Read every value below as a machine-learned estimate of what the stated method would give, not as a calculation or measurement. Some random noise has been added.

Note that the ML-r2SCAN relaxed work of separation (cost per unit area of detaching the film, with the impurity on the more favourable face) for the Ag(111)/Si2N2O(010) (sinoite structure) junction incorporating 8.1 F atoms per square nanometre (remark: not checked against measurements) is 1.3 J/m².
For the Ir(111)-on-delafossite-type PtCoO2(11-20) interface carrying 4.3e14 P atoms per square centimetre (remark: not checked against measurements), the interfacial work of separation (both surfaces relaxed, impurity retained by the one that binds it more strongly) expected from ML-r2SCAN is 1.2 J/m2.
For the interfacial work of separation for the Cr(110)/Ta-ended TaN(10-12) (tungsten carbide structure) interface after the addition of B at 0.56 monolayer coverage (remark: this method has passed no lab check, and failed one on pairs that react), the ML-r2SCAN+rVV10 value is 4.6 J/m².
For a layer of Ru(0001) on a substrate of BiOCl(001) (matlockite structure) with B at 2/3 monolayer coverage sandwiched between them (remark: this method failed a lab check: a work of adhesion's change between two substrates), ML-r2SCAN+rVV10 gives the separation energy per unit area (after relaxation, impurity kept on the side that minimizes the energy) as 0.4 J/m2.
Question: For Sn(100) deposited over 7.4 atoms of S per square nanometre on MoO2(-101) (tugarinovite structure) (remark: not checked against measurements), what is the film-substrate work of separation (including relaxation, with the impurity remaining on the surface where it is more stable) in ML-r2SCAN? Answer: about 0.3 J/m².
If ML-r2SCAN is used for WSi2(110) (molybdenum disilicide structure) covered first with 0.95 ML of N and then with W(110) (remark: not checked against measurements), the resulting relaxed work of separation is 1.94 J/m2.
Entry for a film of Ni(111) on Pt-ended PtCoO2(0001) (delafossite structure) with C at an areal density of 4.2 nm^-2 at the interface (remark: this method has passed no lab check, and failed one on pairs that react): ML-r2SCAN+rVV10 relaxed separation work (lower of the values for leaving the impurity on the film or on the substrate) = 5.1 J/m2.
The ML-r2SCAN+rVV10 value of the relaxed work of separation (cost per unit area of detaching the film, with the impurity on the more favourable face) for Co(0001) deposited over 0.29 ML of N on VB(111) (CrB structure) (remark: this method has passed no lab check, and failed one on pairs that react) is 3.5 J/m².
Q: What is the ML-r2SCAN relaxed film-substrate work of separation for the In(101)/tungsten carbide-type TaN(10-10) interface after the addition of a sheet density of 5.9e14 C atoms per cm² (remark: not checked against measurements)? A: 0.7 J/m2.
This section concerns In(101) bonded to Al-ended LiAlO2(101) (γ-LiAlO2 structure) with 1.2e15 atoms/cm² of Cl in between (remark: this method failed a lab check: a work of adhesion's change between two substrates), whose relaxed adhesion energy (work per area to split the interface, minimized over which surface keeps the impurity) in ML-r2SCAN+rVV10 is 1.18 J/m2.
The ML-r2SCAN relaxed work of separation (cost per unit area of detaching the film, with the impurity on the more favourable face) for La(111) on TiN(001) (rock salt structure) with 1.1e15 atoms/cm² of F between them (remark: not checked against measurements) is about 0.4 J/m2.
In the case of an overlayer of Au(001) on TaN-ended ε-Fe2N-type Ta2N(10-11) with O impurities at 7.8e14 cm⁻² at the buried interface (remark: not checked against measurements), the separation energy per unit area (after relaxation, impurity kept on the side that minimizes the energy) from ML-r2SCAN is about 0.0 J/m².
Method: ML-r2SCAN+rVV10; property: work of separation (relaxed separated slabs minus the joined interface, per unit area, with the impurity on its preferred side); structure: Ag(001)/scheelite-type HfGeO4(001) with N at a dose of 3.4e14 cm^-2 between film and substrate (remark: this method failed a lab check: a work of adhesion's change between two substrates); value: 0.6 J/m².
Next is a film of AgMg(110) on ScB2(10-11) (aluminium diboride structure) with 1.2e15 Zr atoms per square centimetre at the interface (remark: this method has passed no lab check, and failed one on pairs that react), where ML-r2SCAN+rVV10 puts the relaxed work of separation (impurity left on the energetically preferred surface) at 1.9 J/m².
Modelling a layer of NiAl(110) on a substrate of FeB-type TiB(210) with N at a coverage of 0.57 ML sandwiched between them (remark: this method has passed no lab check, and failed one on pairs that react) with ML-r2SCAN+rVV10, one finds that the relaxed separation energy per unit area is 1.9 J/m².
The work of separation (relaxed separated slabs minus the joined interface, per unit area, with the impurity on its preferred side) obtained with ML-r2SCAN for Y2SiO5(-111) (X2 oxyorthosilicate structure) coated with Ru(0001), with 4.0e14 Cl atoms per square centimetre at the boundary (remark: not checked against measurements) is 0.47 J/m².
